To the reader: each result here is what a machine-learned model estimates the named functional would give, not a calculation or measurement. Some random noise has been added.

ML-predicted DFT-r2SCAN puts the interface segregation energy (referenced to the dopant inside the semiconductor, negative if the best interface site attracts it) for the S interstitial located at the SiGe (100)/TiPdGe boundary (remark: an idealized interface) at -3.5 eV.
The ML-predicted DFT-HSE06 result for the E_bind (neutral pair from neutral constituents, positive if bound) of a defect pair of a substitutional aluminum impurity and a substitutional vanadium impurity in diamond-cubic Ge is 0.5 eV.
Going by ML-predicted DFT-r2SCAN, the segregation energy (best interface site versus semiconductor bulk, negative values favour pile-up) for the a-SiO1.22N0.52/Si (100) interface with the C_i defect (remark: an idealized interface; a learned potential made the glass) should be about -1.3 eV.
Within the ML-predicted DFT-HSE06 approximation, the binding energy (positive if they attract) (between neutral defects) for P on Si's site next to interstitial Ni in diamond cubic Si (Fd-3m) takes the value 0.9 eV.
The ML-predicted DFT-HSE06 result for the binding energy (positive if they attract) (between neutral defects) of Ga on Si's site next to Ta on Si's site in diamond cubic Si (Fd-3m) is 1.08 eV.
What does ML-predicted DFT-r2SCAN give for the separation energy per unit area (after relaxation, impurity kept on the side that minimizes the energy) of AgMg (110) on baddeleyite-structured ZrO2 (111) with B at an areal density of 14.2 nm^-2 trapped beneath the film (remark: not checked against measurements)? 0.5 J/m2.
In this work, the interstitial-to-cluster binding energy for a single W interstitial bound to a single As4V defect in Si-I (remark: all defects neutral) at the ML-predicted DFT-HSE06 level is 1.13 eV.
According to ML-predicted DFT-r2SCAN, the film-substrate work of separation (including relaxation, with the impurity remaining on the surface where it is more stable) for Ag (111) on α-cristobalite-structured SiO2 (001) with a sheet density of 1.3e15 O atoms per cm² where the two meet (remark: not checked against measurements) equals about 1.84 J/m2.
This section concerns Hf on W's site next to interstitial Zr in 2H-WSe2 (P63/mmc), whose association energy for neutral defects (energy released on pairing) in ML-predicted DFT-HSE06 is 2.0 eV.
The predicted binding energy (positive if they attract) (between neutral defects) for Au on Ge's site next to interstitial H in zinc-blende SiGe (F-43m, an ordered alloy), using ML-predicted DFT-HSE06, is about 1.4 eV.
The entry for NiAl (110) bonded to Ta-terminated Ta2B (001) with 1.3e15 Si atoms per square centimetre in between (remark: this method has passed no lab check, and failed one on pairs that react) records the ML-predicted r2SCAN+rVV10 relaxed film-substrate work of separation as 2.3 J/m2.
This section concerns Ir (001) bonded to Li2SiO3 (100) with O at 9.4 atoms per nm² in between (remark: not checked against measurements), whose work of separation after relaxation in ML-predicted DFT-r2SCAN is 0.4 J/m2.
The ML-predicted DFT-r2SCAN number for the relaxed work of separation (impurity left on the energetically preferred surface) of Rh (111) on BeAl2O4 (100) with a sheet density of 1.3e15 Al atoms per cm² trapped beneath the film (remark: not checked against measurements) is about 1.5 J/m2.
